Machine-learning estimates, not calculations

According to estimated r²SCAN+rVV10, Fm-3m Pd(100) on P63/mmc PtSb(10-10) has an ideal work of separation of 2.8 J/m^2.

At the estimated r²SCAN+rVV10 level, a film of cadmium(0001) on thortveitite-structured scandium disilicate (110) (remark: this method failed a lab check: a work of adhesion's change between two substrates) shows an ideal work of separation of 0.5 J/m^2.

According to estimated r²SCAN+rVV10, Pm(0001) [P6_3/mmc]/SrZn2P2(0001) [P-3m1] (remark: this method failed a lab check: work of separation) has an ideal work of separation of 2.2 J/m^2.

At the estimated r²SCAN+rVV10 level, manganese antimonide (10-10) [P6_3/mmc]/sodium chloride (100) [Fm-3m] (remark: this method failed a lab check: work of separation) shows an ideal work of separation of 0.2 J/m^2.

According to estimated r²SCAN+rVV10, indium vanadate (011) [Cmcm]/tantalum(V) nitride (110) [Cmcm] has an ideal work of separation of 1.5 J/m^2.

At the estimated r²SCAN+rVV10 level, Fm-3m PtIn2(110) on R-3m NaRhO2(10-14) (remark: this method failed a lab check: work of separation) shows an ideal work of separation of 1.5 J/m^2.

According to estimated r²SCAN+rVV10, titanium diboride (10-11) [P6/mmm]/Sr3BiN(110) [Pm-3m] (remark: this method failed a lab check: work of separation) has an ideal work of separation of 1.3 J/m^2.

According to estimated r²SCAN+rVV10, R-3m PtCoO2(0001) on Fd-3m ScNi2(111) has an ideal work of separation of 6.5 J/m^2.

At the estimated r²SCAN+rVV10 level, a film of gallium(010) on rock salt-structured potassium chloride (001) (remark: this method failed a lab check: a work of adhesion's change between two substrates) shows an ideal work of separation of 0.3 J/m^2.

According to estimated r²SCAN+rVV10, Cmcm Fe3Al2Si4(010) on P63/mcm Ti5Si3(10-10) has an ideal work of separation of 3.6 J/m^2.

According to estimated r²SCAN+rVV10, Sb(0001) on Y2SiO5(001) (X2 oxyorthosilicate structure) (remark: this method failed a lab check: a work of adhesion's change between two substrates) has an ideal work of separation of 0.4 J/m^2.

According to estimated r²SCAN+rVV10, vanadium monoboride (111) [Cmcm]/RbDyO2(10-11) [R-3m] (remark: this method failed a lab check: work of separation) has an ideal work of separation of 0.7 J/m^2.

At the estimated r²SCAN+rVV10 level, a film of molybdenum(110) on spinel-structured zinc aluminate (001) (remark: this method failed a lab check: a work of adhesion's change between two substrates) shows an ideal work of separation of 1.7 J/m^2.

At the estimated r²SCAN+rVV10 level, HfMo2(100) [Fd-3m]/bismuth dioxide (100) [C2/c] (remark: this method failed a lab check: work of separation) shows an ideal work of separation of 6.8 J/m^2.

At the estimated r²SCAN+rVV10 level, lanthanum oxysulfide (0001) [P-3m1]/indium nitride (0001)A [P6_3mc] shows an ideal work of separation of 1.7 J/m^2.

According to estimated r²SCAN+rVV10, thallium(I) oxide (0001) [R-3m]/titanium disulfide (0001) [P-3m1] has an ideal work of separation of 0.4 J/m^2.

According to estimated r²SCAN+rVV10, calcium hydride bromide (001) [P4/nmm]/barium calcium tungstate (110) [I4/m] has an ideal work of separation of 0.3 J/m^2.

According to estimated r²SCAN+rVV10, Nb2B3(010) [Cmcm]/yttrium monosilicide (111) [Cmcm] has an ideal work of separation of 3.1 J/m^2.

At the estimated r²SCAN+rVV10 level, a film of CuPd(110) on anti-anatase-structured dimolybdenum nitride (100) (remark: this method has passed no lab check, and failed one on pairs that react) shows an ideal work of separation of 3.3 J/m^2.

According to estimated r²SCAN+rVV10, a film of cerium(001) on alumina(100) (β-gallia type) (remark: this method failed a lab check: a work of adhesion's change between two substrates) has an ideal work of separation of 0.9 J/m^2.

According to estimated r²SCAN+rVV10, P-3m1 Co2AlSi2(0001) on Im-3m K(111) has an ideal work of separation of 1.1 J/m^2.

According to estimated r²SCAN+rVV10, molybdenum phosphide (10-10) [P-6m2]/calcium magnesium nitride (0001) [P-3m1] (remark: this method failed a lab check: work of separation) has an ideal work of separation of 1.2 J/m^2.

According to estimated r²SCAN+rVV10, a film of iridium(001) on Ti-terminated 312 MAX-structured titanium aluminum carbide 312 (0001) (remark: this method has passed no lab check, and failed one on pairs that react) has an ideal work of separation of 6.8 J/m^2.

At the estimated r²SCAN+rVV10 level, niobium arsenide (001) [I4_1md]/RbPrSe2(10-11) [R-3m] (remark: this method failed a lab check: work of separation) shows an ideal work of separation of 1.1 J/m^2.

At the estimated r²SCAN+rVV10 level, P42/mnm TiO2(100) on P63mc MgTe(10-10) shows an ideal work of separation of 0.5 J/m^2.

At the estimated r²SCAN+rVV10 level, Fm-3m TiN(100) on I-42d CuBSe2(110) (remark: this method failed a lab check: work of separation) shows an ideal work of separation of 0.6 J/m^2.

According to estimated r²SCAN+rVV10, FeNi3(111) [Pm-3m]/ScPd3(111) [Pm-3m] has an ideal work of separation of 3.6 J/m^2.

At the estimated r²SCAN+rVV10 level, Fm-3m Cu(100) on P6/mmm CoSn(20-21) shows an ideal work of separation of 2.8 J/m^2.

According to estimated r²SCAN+rVV10, AgMg(110) on LaOCl(001) (matlockite structure) (remark: this method failed a lab check: a work of adhesion's change between two substrates) has an ideal work of separation of 0.3 J/m^2.

According to estimated r²SCAN+rVV10, HfSiS(001) [P4/nmm]/dinickel germanide (001) [Pnma] has an ideal work of separation of 1.7 J/m^2.

At the estimated r²SCAN+rVV10 level, molybdenum diselenide (0001) [P6_3/mmc]/zinc telluride (111)B [F-43m] shows an ideal work of separation of 0.2 J/m^2.

According to estimated r²SCAN+rVV10, diplatinum silicide (100) [I4/mmm]/tantalum arsenide (001) [I4_1md] has an ideal work of separation of 4.1 J/m^2.